Machine-learning estimates, not calculations

film of tetragonal Ba2ZrS4(001) on cubic Na3OCl(100)
functional: surrogate r2SCAN+rVV10
interface separation energy: 0.66 J m⁻²

P63/mmc Ti2AlN(10-10) on R-3m PtTe(0001)
functional: surrogate r2SCAN+rVV10
interface separation energy: 1.09 J m⁻²

I4/mmm SrGa4(101) on R-3m Bi(0001)
functional: surrogate r2SCAN+rVV10
interface separation energy: 0.76 J m⁻²

P42/mnm IrO2(110) on Fm-3m KI(100)
functional: surrogate r2SCAN+rVV10
remark: this method failed a lab check: work of separation
interface separation energy: 0.82 J m⁻²

film of hexagonal Zr5Si3(0001) on cubic Ta(110)
functional: surrogate r2SCAN+rVV10
interface separation energy: 4.18 J m⁻²

Pm-3m MgAu(100) on P-3m1 La2O2S(01-11)
functional: surrogate r2SCAN+rVV10
remark: this method failed a lab check: work of separation
interface separation energy: 0.95 J m⁻²

P63/mmc TaS2(0001) on P-3m1 Sc2C(0001)
functional: surrogate r2SCAN+rVV10
interface separation energy: 4.32 J m⁻²

film of orthorhombic Na2PtO2(011) on tetragonal InPS4(100)
functional: surrogate r2SCAN+rVV10
interface separation energy: 0.38 J m⁻²

film of hexagonal LaZn5(0001) on orthorhombic W2C(010)
functional: surrogate r2SCAN+rVV10
interface separation energy: 3.47 J m⁻²

film of orthorhombic Ti6Ge5(110) on orthorhombic CrB4(001)
functional: surrogate r2SCAN+rVV10
interface separation energy: 4.03 J m⁻²

film of monoclinic TaS3(10-2) on rhombohedral SrNiF6(11-20)
functional: surrogate r2SCAN+rVV10
remark: this method failed a lab check: work of separation
interface separation energy: 0.48 J m⁻²

film of tetragonal LaCuOS(102) on rhombohedral BiFeO3(11-20)
functional: surrogate r2SCAN+rVV10
interface separation energy: 1.26 J m⁻²